Estimates, from a fitted model

For each compound: ML-estimated band gap [eV]; ML-estimated ion-clamped dielectric constant; ML-estimated shear modulus [GPa]; ML-estimated highest phonon frequency [cm^-1]
K2Zn2Si6O15 is 6.61, 2.37, 30, 1200
Co₀.₆₉Mn₀.₂₃La₂O₄ is 2.62, 4.53, 56, 700
Tb₂ZnPdO₆ is 1.90, 5.5, 66, 640
Ce₂Cd₂GeTe₈ is 0.87, 10.2, 16, 210
Cs₂ZrVF₆ is 1.92, 2.69, 25, 520
CuGa0.98Sn0.02S2 is 2.41, 6.4, 36, 370
SeN3Cl5O4 is 3.22, 3.24, 5.2, 1400
RbCeZnSe₃ is 2.33, 4.46, 14, 240
Nd₀.₁La₁.₉SO₆ is 6.45, 3.47, 42, 1200
Be₂DyInTe₅ is 1.03, 8.7, 20, 430
HoNi₀.₈₉₂₄Ba₀.₀₂₇₆Sb is 0.19, 15.4, 55, 200
NaBeP is 2.08, 6.6, 37, 620
SrYb₂Se₄ is 1.81, 6.5, 26, 190
AgNiO1.808S0.25 is 1.76, 5.3, 31, 780
Eu₄TiSe₄O₄ is 0.85, 8.0, 36, 470
RbMgCl₂.₄Br₀.₆ is 7.59, 2.71, 13, 340